Approximate values from a learned model for known or invented materials:

When NpAc2PuO8 [P2/m] is calculated with ML-r2SCAN + spin-orbit coupling, the r2SCAN+SOC band gap is 0.71 eV.

We ran ML-r2SCAN + spin-orbit coupling on Sr2Y2Al2Cu2S9 [Pnma] and found that its r2SCAN+SOC band gap is 1.95 eV.

When NaCON5 [P2_1/c] is calculated with ML-r2SCAN + spin-orbit coupling, the r2SCAN+SOC band gap is 2.90 eV.

When CaMg5O6 [C2/m] is calculated with ML-r2SCAN + spin-orbit coupling, the r2SCAN+SOC band gap is 5.26 eV.

We ran ML-r2SCAN + spin-orbit coupling on InB2As3 [Cc] and found that its r2SCAN+SOC band gap is 1.12 eV.

We ran ML-r2SCAN + spin-orbit coupling on AgAuI4O12 [P2_1/c] and found that its r2SCAN+SOC band gap is 1.69 eV.

We ran ML-r2SCAN + spin-orbit coupling on BiSr2RbO [P4/mmm] and found that its r2SCAN+SOC band gap is 0.19 eV.

When TaSrRbS4 [P2_1/m] is calculated with ML-r2SCAN + spin-orbit coupling, the r2SCAN+SOC band gap is 2.92 eV.

When AuLiK2F6 [Cm] is calculated with ML-r2SCAN + spin-orbit coupling, the r2SCAN+SOC band gap is 2.31 eV.

We ran ML-r2SCAN + spin-orbit coupling on GdHTe [P-6m2] and found that its r2SCAN+SOC band gap is 1.54 eV.

When Zn8SiGe3O16 [R3] is calculated with ML-r2SCAN + spin-orbit coupling, the r2SCAN+SOC band gap is 2.67 eV.

When Sc6Ge4O17 [P2/c] is calculated with ML-r2SCAN + spin-orbit coupling, the r2SCAN+SOC band gap is 4.64 eV.

When Mn2MgK2S4 [C2/m] is calculated with ML-r2SCAN + spin-orbit coupling, the r2SCAN+SOC band gap is 2.33 eV.

When AlBF4 [P3] is calculated with ML-r2SCAN + spin-orbit coupling, the r2SCAN+SOC band gap is 3.96 eV.

We ran ML-r2SCAN + spin-orbit coupling on Sr3AsN [Pmc2_1] and found that its r2SCAN+SOC band gap is 1.12 eV.

We ran ML-r2SCAN + spin-orbit coupling on C14H6BiBrN2F4 [P-1] and found that its r2SCAN+SOC band gap is 1.98 eV.

We ran ML-r2SCAN + spin-orbit coupling on Sb3IrRu2Br18 [P2_1/m] and found that its r2SCAN+SOC band gap is 0.67 eV.

We ran ML-r2SCAN + spin-orbit coupling on C18H16BrNO4 [P21] and found that its r2SCAN+SOC band gap is 3.19 eV.

We ran ML-r2SCAN + spin-orbit coupling on Y3O7As [R3m] and found that its r2SCAN+SOC band gap is 4.53 eV.

We ran ML-r2SCAN + spin-orbit coupling on LaHO (lanthanum oxyhydride) [P-6m2] and found that its r2SCAN+SOC band gap is 3.21 eV.

When ZnSrSbCl [R-3m] is calculated with ML-r2SCAN + spin-orbit coupling, the r2SCAN+SOC band gap is 0.21 eV.

We ran ML-r2SCAN + spin-orbit coupling on Cs2MgI4 [I4/mmm] and found that its r2SCAN+SOC band gap is 3.38 eV.

We ran ML-r2SCAN + spin-orbit coupling on Ga4SrTe7 [P-3m1] and found that its r2SCAN+SOC band gap is 0.20 eV.

When Ac4O2Se3I2 [P-3m1] is calculated with ML-r2SCAN + spin-orbit coupling, the r2SCAN+SOC band gap is 2.71 eV.

We ran ML-r2SCAN + spin-orbit coupling on Ag3Mn12NaAs4H24N16 [P2_1/c] and found that its r2SCAN+SOC band gap is 0.79 eV.

When TaSr2N3 [C2/c] is calculated with ML-r2SCAN + spin-orbit coupling, the r2SCAN+SOC band gap is 2.71 eV.

When CrBa2O2N2 [I4/mmm] is calculated with ML-r2SCAN + spin-orbit coupling, the r2SCAN+SOC band gap is 0.25 eV.

When Na3AuN6O12 [R-3m] is calculated with ML-r2SCAN + spin-orbit coupling, the r2SCAN+SOC band gap is 2.51 eV.

When VO(AsO4) [Pnma] is calculated with ML-r2SCAN + spin-orbit coupling, the r2SCAN+SOC band gap is 2.33 eV.

When Na3Li10V3O14 [C2/m] is calculated with ML-r2SCAN + spin-orbit coupling, the r2SCAN+SOC band gap is 3.38 eV.

When RbKLiCl3 [P21/m] is calculated with ML-r2SCAN + spin-orbit coupling, the r2SCAN+SOC band gap is 5.69 eV.

We ran ML-r2SCAN + spin-orbit coupling on Ge12H8O3Te [P-1] and found that its r2SCAN+SOC band gap is 1.44 eV.